RhTe2 on GaN(10-10) by ML-r²SCAN => specific interface energy γ_i 1.6 J m⁻²
niobium-boron-nitrogen glass (79 at.% Nb, 9 at.% B and 12 at.% N, mass density 3.281 g cm⁻³) by ML-r²SCAN+rVV10 (remark: a learned potential made the glass) => formation energy relative to the pure elements 0.1 eV/atom
Sr2FeCu2B2P2O13 (I-42m) by ML-r²SCAN+U and HSE06 => static dielectric constant 10
Ta3Pt/a-HfO2 gate stack, with 7 O/nm² at the interface by ML-r²SCAN (remark: a learned potential made the glass; this method failed a lab check) => Φ_m,eff 4.1 eV
orthorhombic Ni2Si(100) grown on rhombohedral RbLaSe2(0001) by ML-r²SCAN+rVV10 (remark: this method failed a lab check) => interfacial work of separation 0.4 J m⁻²
germanium-tellurium-selenium glass (25 at.% Ge, 45 at.% Te and 30 at.% Se) by ML-r²SCAN+rVV10 (remark: a learned potential made the glass) => formation energy relative to the pure elements 0.0 eV/atom
Ta4GeP (P4/mcc) by ML-r²SCAN => plasma frequency ω_p 3.6 eV
Rh(111)/monolayer SnO junction by ML-r²SCAN+rVV10 => rigid work of separation 2.3 J m⁻²
SnPd4Au7 (P3m1) by ML-r²SCAN => shear modulus G 29 GPa
Ta18Bi9.8Al4.9O67.2 glass by ML-r²SCAN+rVV10 (remark: a learned potential made the glass) => mass density ρ_m 7.6 g/cm^3
Y(0001) on TaN-ended Ta2N(10−11) (ε-Fe2N structure) by ML-r²SCAN+rVV10 (remark: this method failed a lab check) => interfacial work of separation 3.1 J m⁻²
PdP2O7 (P-1) by ML-r²SCAN => static dielectric constant 8
amorphous Ga96In4 oxide by ML-r²SCAN+rVV10 (remark: a learned potential made the glass) => Young's modulus (Y) 118 GPa
Cd2ZrNbO6 (Fm-3m) by ML-r²SCAN => shear modulus G 74 GPa
Li2CaCuI5 (P-1) by ML-r²SCAN => hole effective mass m_p* 2.7 mₑ
Cs4Cd3F10 (Cmce), (101) surface, from the bulk band edges by ML-r²SCAN => ionisation energy 6.7 eV